Properties predicted by machine learning for known or invented materials (not calculations):

* elemental antimony (R-3m), dilute Ga solute: ML-r2SCAN+rVV10 ΔH_sol (elemental solute reference) 0.24 eV
* bcc wolfram, dilute Ga solute: ML-r2SCAN meta-GGA ΔH_sol (elemental solute reference) 0.75 eV
* elemental iron (Im-3m), dilute Sn solute: ML-r2SCAN meta-GGA ΔH_sol (elemental solute reference) 0.87 eV
* elemental silver (Fm-3m), dilute Ir solute: ML-r2SCAN meta-GGA ΔH_sol (elemental solute reference) 1.64 eV
* Zr (P63/mmc), dilute Ge solute: ML-r2SCAN meta-GGA ΔH_sol (elemental solute reference) -1.07 eV
* manganese metal (I-43m), dilute Sr solute: ML-r2SCAN meta-GGA ΔH_sol (elemental solute reference) 2.50 eV
* Mo (Im-3m), dilute Ca solute: ML-r2SCAN meta-GGA ΔH_sol (elemental solute reference) 2.86 eV
* face-centered cubic gold, dilute Sc solute: ML-r2SCAN meta-GGA ΔH_sol (elemental solute reference) -2.52 eV
* Ga (Im-3m), dilute Pd solute: ML-r2SCAN meta-GGA ΔH_sol (elemental solute reference) -1.04 eV
* elemental tin (Fd-3m), dilute Zn solute: ML-r2SCAN meta-GGA ΔH_sol (elemental solute reference) 0.50 eV
* Rh (Fm-3m), dilute Mg solute: ML-r2SCAN meta-GGA ΔH_sol (elemental solute reference) -0.83 eV
* indium metal (I4/mmm), dilute S solute: ML-r2SCAN meta-GGA ΔH_sol (elemental solute reference) 0.11 eV
* bcc tantalum metal, dilute Ge solute: ML-r2SCAN meta-GGA ΔH_sol (elemental solute reference) -0.56 eV
* β-calcium metal, dilute W solute: ML-r2SCAN meta-GGA ΔH_sol (elemental solute reference) 2.30 eV